tetragonal Nb5Sn3 (space group I4/mcm) / ML-r2SCAN, from the Fermi surface / mean intraband plasma frequency: 2.63 eV
Zn2InSn8 (space group Cm) / ML-r²SCAN / ωp: 5.18 eV
monoclinic MgNiAu3 (space group C2/c) / ML-r²SCAN / ωp: 5.15 eV
tetragonal SrAl (space group I4/mmm) / ML-r²SCAN / ωp: 2.56 eV
GaZn2 (space group Fm-3m) / ML-r2SCAN, from the Fermi surface / mean intraband plasma frequency: 9.62 eV
rhombohedral Ho2Rh3Mg (space group R-3m) / ML-r2SCAN, from the Fermi surface / mean intraband plasma frequency: 4.12 eV
orthorhombic Ti6IrGa5 (space group Immm) / ML-r²SCAN / ωp: 2.50 eV
tetragonal Sc2FePt2 (space group P4/mbm) / ML-r²SCAN / ωp: 3.26 eV